# Approximate values from a learned model for materials that may not exist (not calculations)

Task: estimate the ML-HSE06 hybrid DFT result for a carbon-on-oxygen substitution in GeSe2O6 (P21/c) (remark: further charges may be stable).
Answer: (-1/0) CTL above the VBM 3.89 eV